Rough figures, taken from calculations and perturbed at random

We ran approximate DFT-HSE06 on the La_Hf–Mg_Hf pair in ferroelectric orthorhombic HfO2 and found that its ε(−/3−) − Ev is 2.02 eV.

When N on O's site next to a vacancy of O in beta-Ga2O3 (C2/m) is calculated with approximate DFT-HSE06, the ε(2+/+) − Ev is 1.07 eV.